ML-r2SCAN gives Sn₃Ag₃Zn₉Mg₆Ge₁₄ in #107 a colour CIELAB (L*) of 83.